At the ML model of a learned potential level, Ge34.2La1.1O54.4N10.4 glass shows a mass density (ρ) of 3.7 g cm⁻³.
According to ML-DFT-r2SCAN, Y4PdO7 in P-1 has an electron effective mass m* of 1.1 m_0.
According to ML-r2SCAN+rVV10, Sr2RhZnN in P4/mmm has a ΔEf of -0.5 eV per atom.
According to ML-DFT-r2SCAN, a dilute solid solution of selenium in aluminium has a dissolution energy from the elemental solute of 1.0 eV.